Properties predicted by machine learning for materials that may not exist:

| crystal | method | remark | result |
|---|---|---|---|
| GaAs$_{1-x}$Sb$_x$ (x = 0.375)/InP interface (substrate: In$_{0.9375}$Ga$_{0.0625}$P(001)) | ML-HSE06 + SOC | this method failed a lab check | ΔE$_c$ (InP relative to GaAs$_{0.625}$Sb$_{0.375}$) -0.1 eV |
| In$_x$Ga$_{1-x}$P (x = 0.3125)/In$_x$Al$_{1-x}$P (x = 0.5) interface (substrate: GaAs(001)) | ML-HSE06 + SOC | this method failed a lab check | ΔE$_c$ (In$_{0.5}$Al$_{0.5}$P relative to In$_{0.3125}$Ga$_{0.6875}$P) -0.1 eV |
| Al0.375Ga0.625As/Al0.8125Ga0.1875As on GaAs(110) | ML-HSE06 + SOC | this method failed a lab check | ΔE$_c$ (Al$_{0.8125}$Ga$_{0.1875}$As relative to Al$_{0.375}$Ga$_{0.625}$As) -0.1 eV |
| In0.6875Ga0.3125As/In0.125Al0.875As on GaAs(001) | ML-HSE06 + SOC | this method failed a lab check | ΔE$_c$ (In$_{0.125}$Al$_{0.875}$As relative to In$_{0.6875}$Ga$_{0.3125}$As) 0.7 eV |